Formula	Symmetry	Functional	Modulus of elasticity in shear [GPa]
BaSc2In7Pd4Rh2	I-42m, #121	ML-r2SCAN meta-GGA	32.7